Machine-learning estimates, not calculations

| Formula | Method | Remark | Work of separation [J/m²] |
|---|---|---|---|
| CrB-type NiB (110)/chalcopyrite MgGeAs₂ (001) | surrogate r2SCAN+rVV10 | this method failed a lab check: work of separation | 2.05 |
| FeSi-type PdGa (110)/hexagonal BaAgSb (101̄0) | surrogate r2SCAN+rVV10 | this method failed a lab check: work of separation | 1.41 |
| hexagonal Zr (0001)/CsCl-type ErMg (100) | surrogate r2SCAN+rVV10 | - | 2.59 |
| CsCl-type TiRe (110)/skutterudite CoSb₃ (110) | surrogate r2SCAN+rVV10 | this method failed a lab check: work of separation | 3.5 |
| orthorhombic perovskite SrNbO₃ (100)/cubic perovskite KMgH₃ (110) | surrogate r2SCAN+rVV10 | this method failed a lab check: work of separation | 2.21 |
| L12 Ni₃Si (100)/tetragonal Ga₂AsP (001) [zincblende (100)] | surrogate r2SCAN+rVV10 | this method failed a lab check: work of separation | 3.26 |
| hexagonal V₂AlC (0001)/hexagonal Re (101̄1) | surrogate r2SCAN+rVV10 | - | 6.65 |
| trirutile-type MgTa₂O₆ (100)/cubic GaN (110) | surrogate r2SCAN+rVV10 | - | 3.29 |